## Ti0.68Mg0.32O1.68 glass
ML-r2SCAN with HSE06's shift results
remark: a learned potential made the glass; this method failed a lab check
predicted Tauc gap: 4.18 eV

## Si0.74Hf0.12Al0.08Ca0.06OxNy glass (N/(N+O) = 0.5)
ML-r2SCAN with HSE06's shift results
remark: a learned potential made the glass; this method failed a lab check
predicted Tauc gap: 4.27 eV